Neural-network predictions for real and hypothetical materials (not calculations)

We ran ML-r²SCAN with HSE06 band edges on the V$_\text{Cu}$ defect in stannite-type copper nickel tin sulfide (remark: further charges may be stable) and found that its trap level E$_{t}$ − E$_{v}$ (0/-1) is 0.03 eV.
We ran ML-r²SCAN+rVV10 on Pd (001) on top of RhSi (110) (FeSi type) (remark: this method failed a lab check) and found that its work of separation is 3.86 J/m².
When Sr2CoTeO6 [P21/c] is calculated with ML-r²SCAN+U and HSE06, the ε$_{inf}$ is 3.78.
When Ti6PtSb2 [P-62m] is calculated with ML-DFT (r2SCAN), the predicted E$_{gap}$ is 0.00 eV.
When Nb$_{2}$Bi$_{3}$SbO$_{12}$ [I4$_{1}$/a] is calculated with ML-hybrid DFT (HSE06), the ε$_{inf}$ is 5.46.
We ran ML-r²SCAN+rVV10 with HSE06 band edges on a film of P4/mbm Ta$_{3}$B$_{2}$ (110) on I4$_{1}$/amd YVO$_{4}$ (100) (remark: this method failed a lab check) and found that its Φ$_{Bn}$ is 0.38 eV.
We ran ML-r²SCAN+rVV10 on the S–Se antisite pair in ordered La$_{3}$AsSe$_{1.5}$S$_{0.5}$ [C2/m] (charge: 0) and found that its close anti-site pair energy is 0.12 eV.
When U$_{2}$Tl$_{12}$In$_{2}$WO$_{15}$(11$\bar{2}$0) surface [R$\bar{3}$] (from the bulk band edges) is calculated with ML-hybrid DFT (HSE06), the ionization potential is 4.20 eV.
We ran ML-r²SCAN+rVV10 on Se$_{0.71}$Ge$_{0.16}$As$_{0.13}$ glass (remark: a learned potential made the glass) and found that its ρ is 4.21 g/cm^3.
We ran ML-G0W0 with spin-orbit coupling on PbSbF$_{5}$ [P2$_{1}$/c] and found that its predicted E$_{gap}$ is 6.61 eV.
We ran ML-DFT (r2SCAN) on Nb$_{2}$Ir$_{2}$Au [P4/mbm] and found that its ΔH$_{f}$ is -0.43 eV atom⁻¹.
We ran ML-r²SCAN with HSE06 band edges on the 6H-SiC (000$\bar{1}$)–Ta$_{2}$AlC interface (remark: this method failed a lab check) and found that its Φ$_{Bn}$ is 0.14 eV.